Properties predicted by machine learning for known or invented materials (not first-principles results).

Compound; Symmetry; Case; Method; Remark; Result
non-crystalline ZnSrAlOx (Zn:Sr:Al = 60:26:14); -; -; ML-r²SCAN+rVV10; a learned potential made the glass; ρ 4.84 g cm⁻³
BaCa₂Y₆O₁₂; P-6; at 300 kelvin; ML-r2SCAN meta-GGA; -; lattice thermal conductivity without isotope scattering 3.14 W m⁻¹ K⁻¹